{"compound": "BiHfZr3Te3 (bismuth hafnium zirconium telluride)", "space_group": "P-6m2, No. 187", "method": "ML-r²SCAN", "formation energy [eV/atom]": -0.80}
{"compound": "CaMg2/Si(100)", "method": "ML-r2SCAN with HSE06 band edges", "remark": "this method failed a lab check", "barrier height ΦBn [eV]": 0.17}